Estimated by a model fitted to DFT

Q: What does estimated r²SCAN+rVV10 give for a hexagonal NiSb(10-10)/cubic TiC(100) junction?
A: The work of separation is 1 J/m².

Q: What does estimated r²SCAN+rVV10 give for the BN(0001) (layered boron nitride type)/Hf(0001) interface (remark: this method failed its lab check)?
A: The work of separation is 0.4 J/m².

Q: What does estimated r²SCAN+rVV10 give for Pm-3m ZrRh3(111) on P6/mmm YCo5(0001)?
A: The work of separation is 4.3 J/m².

Q: What does estimated r²SCAN+rVV10 give for a CsCl-type TmTl(111)/tetragonal CoSn2(100) junction?
A: The work of separation is 2.1 J/m².

Q: What does estimated r²SCAN+rVV10 give for a cubic ScPt3(111)/tetragonal NbPd3(112) junction?
A: The work of separation is 4.4 J/m².

Task: estimate the estimated r²SCAN+rVV10 result for a cubic BaMoO3(100)/tetragonal TiAl(101) junction.
Answer: work of separation 2.9 J/m²

Q: What does estimated r²SCAN+rVV10 give for a rhombohedral CuAlO2(01-12)/tetragonal ThOS(001) junction?
A: The work of separation is 0.5 J/m².

Task: estimate the estimated r²SCAN+rVV10 result for Fm-3m PtIn2(111) on P-62m TaN(10-10).
Answer: work of separation 2.4 J/m²

Q: What does estimated r²SCAN+rVV10 give for a fcc Pt(100)/hexagonal Co(10-11) junction?
A: The work of separation is 4.7 J/m².

Q: What does estimated r²SCAN+rVV10 give for a fcc Cu(111)/ε-GaSe(0001) junction (remark: this method failed a lab check: work of separation)?
A: The work of separation is 0.6 J/m².

Task: estimate the estimated r²SCAN+rVV10 result for a hexagonal Co(10-10)/tetragonal Ti4O5(101) junction.
Answer: work of separation 4.2 J/m²

Q: What does estimated r²SCAN+rVV10 give for a cubic TaN(100)/half-Heusler YPtSb(100) junction (remark: this method failed a lab check: work of separation)?
A: The work of separation is 1.3 J/m².